Task: estimate the ML-r2SCAN+rVV10 result for a Ta2PtSb(010) slab in Cmcm.
Answer: work function φ 4.45 eV

Task: estimate the ML-r2SCAN result for an isolated Nb impurity in Y in Im-3m.
Answer: solution energy relative to the elemental solute 1.07 eV

Q: What does ML-r2SCAN give for Hf5C3Te in P-62m?
A: The enthalpy of formation is -0.84 eV atom⁻¹.

Task: estimate the ML-r2SCAN result for Ir2CaGe2 in I4/mmm.
Answer: intrinsic resistivity at 300 K 15.1 micro-ohm cm

Q: What does ML-r2SCAN+rVV10 give for VSnTe5 (2L) (remark: this method failed a lab check)?
A: The interlayer separation energy is 0.349 J m⁻².

Task: estimate the ML-r2SCAN+rVV10 result for Ca(111) on Mo5Si3(101) (W5Si3 structure) (remark: this method failed a lab check).
Answer: work of separation (WoS) 2.36 J m⁻²

Q: What does ML-r2SCAN+rVV10 with HSE06 band edges give for Fd-3m ZrMo2(111) on R-3m RbLaO2(0001) (remark: this method failed a lab check)?
A: The φBn is 4.12 eV.

Q: What does ML-r2SCAN+rVV10 give for hexagonal Tm(0001) on cubic AlAs(110), fit 2 (remark: this method failed a lab check)?
A: The work of interfacial separation is 2.27 J m⁻².

Q: What does ML-r2SCAN give for TiZrLa2O7 in C2/c?
A: The G is 66 GPa.

Q: What does ML-HSE06 + SOC give for the junction between In0.125Al0.25Ga0.625Sb and Mg0.8125Cd0.1875Te, (001) orientation, at the in-plane lattice constant of InAs (remark: this method failed a lab check)?
A: The conduction band offset of the second layer with respect to the first layer is 0.45 eV.

Task: estimate the ML-r2SCAN+rVV10 result for Ba6PSO10 in Cmm2.
Answer: enthalpy of formation -2.86 eV atom⁻¹

Task: estimate the ML-HSE06 result for Cu_Ca in Cu2Ca2Te3 in R-3m (remark: further charges may be stable).
Answer: (+/0) defect level above the top of the valence band 0.01 eV